Compound  Space group  Method  Bulk modulus (K) [GPa]
Cu5Co  Amm2  ML-r2SCAN  168
MgAu7  Fm-3m  ML-r2SCAN  141
SrAlCr  P6_122  ML-r2SCAN  42
La2Pb  P-6m2  ML-r2SCAN  43
La6Al5Tl2Ge2  I-4m2  ML-r2SCAN  61
MgHf3N4  R-3m  ML-r2SCAN  239
Pb3Se4  I4_1/amd  ML-r2SCAN+rVV10  45
Mg6CaAl  I4/mmm  ML-r2SCAN  38
In3BSn4  P4/mmm  ML-r2SCAN  50
Ca2CuAu3Sn4  P-4m2  ML-r2SCAN  72
Sr5Ge5Si2  C2/m  ML-r2SCAN  44
HfTi4W3  R-3m  ML-r2SCAN  171
NbPt9Cr2  P4/mmm  ML-r2SCAN  247
ordered EuPt2In0.5Ga1.5  P-4m2  ML-r2SCAN  111
TlCu2O2  Imma  ML-r2SCAN  55
La8AuPd2  C2/m  ML-r2SCAN  36
Mn3VRu2(SeO4)6  R3  ML-r2SCAN+U  46
AgYSe2  I-42d  ML-r2SCAN+rVV10  46
Pt6GeTh  Fmmm  ML-r2SCAN  199
PaS2  P4/nmm  ML-r2SCAN  113
C7H8FeO7  P3221  ML-r2SCAN+rVV10  23
Zr6NbSb2  R3m  ML-r2SCAN  109
SrCaMg2Zr3Si4  Amm2  ML-r2SCAN  78
ScW2MgN  P4/mmm  ML-r2SCAN  193